Estimates for ideal, clean interfaces

orthorhombic CaTi2O4(021) on a rhombohedral MgCN2(01-12) substrate was studied in ML-predicted r2SCAN+rVV10 (remark: this method failed a lab check: work of separation), where its work of separation (WoS) equals 1.61 J m-2.
cementite-type Cr3C(011) on a tetragonal CoPt(001) substrate was studied in ML-predicted r2SCAN+rVV10, where its work of separation (WoS) equals 4.81 J m-2.
Within ML-predicted r2SCAN+rVV10, Pm-3m Ti3AlC(100) on Fm-3m Yb(100) is found to have a work of separation (WoS) of 1.92 J m-2.
Within ML-predicted r2SCAN+rVV10, cubic RuAl(110) on an orthorhombic FeAl3Si2(001) substrate is found to have a work of separation (WoS) of 4.02 J m-2.
rhombohedral Ni3C(10-14) on an orthorhombic YGe3(010) substrate was studied in ML-predicted r2SCAN+rVV10, where its work of separation (WoS) equals 3.85 J m-2.
Pm-3m LaMg(110) on P21/m Nb2Se3(10-1) was studied in ML-predicted r2SCAN+rVV10, where its work of separation (WoS) equals 1.71 J m-2.
Within ML-predicted r2SCAN+rVV10, hexagonal Co(0001) on a tetragonal MgF2(110) substrate (remark: this method failed a lab check: work of separation) is found to have a work of separation (WoS) of 0.6 J m-2.
Pnma PtSi(011) on P4/mmm NbRu(110) was studied in ML-predicted r2SCAN+rVV10, where its work of separation (WoS) equals 4.09 J m-2.
Within ML-predicted r2SCAN+rVV10, I4/mcm Mo5Si3(110) on Pm-3m TbHg(100) is found to have a work of separation (WoS) of 3.32 J m-2.
Within ML-predicted r2SCAN+rVV10, P63/mmc Cr2AlC(0001) on Pm-3m BaZrO3(110) (remark: this method failed a lab check: work of separation) is found to have a work of separation (WoS) of 1.95 J m-2.
cubic LaTe(100) on a trigonal TiTe2(0001) substrate was studied in ML-predicted r2SCAN+rVV10, where its work of separation (WoS) equals 1.11 J m-2.
cubic TbHg(100) on a tetragonal CuAl2(211) substrate was studied in ML-predicted r2SCAN+rVV10, where its work of separation (WoS) equals 2.71 J m-2.
Within ML-predicted r2SCAN+rVV10, AlB2-type YSi2(11-20) on a fluorite CaF2(110) substrate (remark: this method failed a lab check: work of separation) is found to have a work of separation (WoS) of 0.74 J m-2.
C2/c ZrMo2O8(001) on F-43m BeTe(110) was studied in ML-predicted r2SCAN+rVV10, where its work of separation (WoS) equals 0.72 J m-2.
cubic ErSb(100) on a cubic SrPd2(100) substrate was studied in ML-predicted r2SCAN+rVV10, where its work of separation (WoS) equals 1.75 J m-2.
orthorhombic Pd2B(010) on a tetragonal Sn(101) substrate was studied in ML-predicted r2SCAN+rVV10, where its work of separation (WoS) equals 2.14 J m-2.